Machine-learning estimates, not calculations

estimated r2SCAN+rVV10 predicts that copper(111)/rhombohedral lanthanum aluminate (01-12) (remark: this method failed a lab check: work of separation) has a work of separation of 1.05 J m⁻².
estimated r2SCAN+rVV10 predicts that Fm-3m Co(110) on P63mc CdS(10-10) (remark: this method failed a lab check: work of separation) has a work of separation of 1.72 J m⁻².
estimated r2SCAN+rVV10 gives niobium(100)/silicon diselenide (010) (remark: this method failed a lab check: work of separation) a work of separation of 2.53 J m⁻².
estimated r2SCAN+rVV10 gives iridium(110)/YZn(100) a work of separation of 4.83 J m⁻².
estimated r2SCAN+rVV10 predicts that Pbcn W2C(101) on P-3m1 MgI2(0001) (remark: this method failed a lab check: work of separation) has a work of separation of 0.56 J m⁻².
estimated r2SCAN+rVV10 predicts that P4/mbm V3B2(100) on I41md NbP(001) has a work of separation of 4.85 J m⁻².
estimated r2SCAN+rVV10 predicts that zirconium carbide (100)/SrBi2O4(100) (remark: this method failed a lab check: work of separation) has a work of separation of 0.55 J m⁻².
estimated r2SCAN+rVV10 predicts that I4/mcm TiSb2(101) on F-43m ScAuSn(110) (remark: this method failed a lab check: work of separation) has a work of separation of 1.9 J m⁻².
estimated r2SCAN+rVV10 gives Cu3VS4(110)/TiPtGe(110) a work of separation of 1.62 J m⁻².
estimated r2SCAN+rVV10 gives dicobalt silicide (100)/AlB2-type yttrium disilicide (10-11) a work of separation of 3.86 J m⁻².
estimated r2SCAN+rVV10 gives YIr2(111)/tantalum arsenide (001) a work of separation of 3.7 J m⁻².
estimated r2SCAN+rVV10 predicts that a film of platinum(111) on TiAl-terminated Ti3AlC(111) (remark: this method has passed no lab check, and failed one on pairs that react) has a work of separation of 5.94 J m⁻².
estimated r2SCAN+rVV10 gives copper(111)/Cs2HgO2(101) (remark: this method failed a lab check: work of separation) a work of separation of 0.35 J m⁻².
estimated r2SCAN+rVV10 predicts that AuSn(10-10)/iron diphosphide (101) (remark: this method failed a lab check: work of separation) has a work of separation of 1.6 J m⁻².
estimated r2SCAN+rVV10 predicts that Te2SO7(010)/TaVO5(100) has a work of separation of 0.12 J m⁻².
estimated r2SCAN+rVV10 gives silver copper sulfide (001)/magnesium bromide (0001) a work of separation of 0.22 J m⁻².